Surrogate-model predictions

a film of ZrSi(010) [Cmcm] on Ga<sub>2</sub>AsP(100) [P-4m2] [zincblende (110)] was studied in ML-predicted r2SCAN+rVV10 (remark: this method failed a lab check: work of separation), where its work of separation equals 1.34 J/m².
a film of Zr<sub>2</sub>Si(211) [I4/mcm] on PdCoO<sub>2</sub>(01-12) [R-3m] was studied in ML-predicted r2SCAN+rVV10, where its work of separation equals 3.64 J/m².